{"formula": "HfNiRhGa2", "sg": "P4/nmm", "case": "(112) surface", "xc": "ML-RPBE", "RPBE-calculated adsorption energy E_ads for CO [eV]": -1.6}
{"formula": "LaTiSi3 (0001)", "sg": "P6_3/mmc, hexagonal", "xc": "ML-RPBE", "ΔE_H (RPBE) [eV]": -0.4}
{"formula": "Sc15Ti2GaSi10 (22-1)", "sg": "P2/c, monoclinic", "xc": "ML-RPBE", "ΔE_H (RPBE) [eV]": -1.1}
{"formula": "Ge3BrI7 (10-10)", "sg": "P6_3mc, hexagonal", "xc": "an ML model of the study of adsorption in HSE06 (starting from r2SCAN+rVV10's structures)", "ΔE_H* (HSE06) [eV]": 0.8}
{"formula": "HgMg3Te4 (100)", "sg": "P-43m, cubic", "xc": "ML-RPBE", "ΔE_H (RPBE) [eV]": 1.3}
{"formula": "Mn3TaO (130)", "sg": "Cmcm, orthorhombic", "xc": "ML-RPBE", "ΔE_O (RPBE) [eV]": -1.6}
{"formula": "CsNa7YAs7S16 (0001)", "sg": "R-3, rhombohedral", "xc": "ML-RPBE", "RPBE-calculated adsorption energy E_ads for CO [eV]": -0.1}
{"formula": "CoZr2O5 (023)", "sg": "Cmcm, orthorhombic", "xc": "an ML model of the study of adsorption in HSE06 (starting from r2SCAN's structures)", "CO adsorption energy (HSE06) [eV]": -0.4}
{"formula": "TiW3 (113)", "sg": "Cmcm, orthorhombic", "xc": "ML-RPBE", "RPBE-calculated adsorption energy E_ads for CO [eV]": -2.2}
{"formula": "CaAu4Si2 (331)", "sg": "F-43m, cubic", "xc": "ML-DFT (r2SCAN)", "meta-GGA (r2SCAN) adsorption energy for *O [eV]": -1.1}
{"formula": "Sr2IrSi (100)", "sg": "Pnma, orthorhombic", "xc": "ML-BEEF-vdW, on RPBE's structures", "O adsorption energy (BEEF-vdW) [eV]": -1.9}
{"formula": "Fe2CoO (110)", "sg": "Fm-3m, cubic", "xc": "an ML model of the study of adsorption in HSE06 (starting from r2SCAN's structures)", "ΔE_F* (HSE06) [eV]": -1.0}